# Surrogate-model predictions for known or invented materials (not simulated directly)

ML-RPBE gives the Ag2 Pd9 Sb1 (110) surface (space group No. 123) an E_ads of COOH (RPBE) of -0.5 eV.
ML-r²SCAN+rVV10 gives ordered CuTe0.5S1.5 (space group No. 8) a bulk modulus K of 51 GPa.